formula	symmetry	method	surface energy [J/m²]
(100) NbGa4B2Rh12 surface	P4mm, tetragonal	ML-r2SCAN	2.10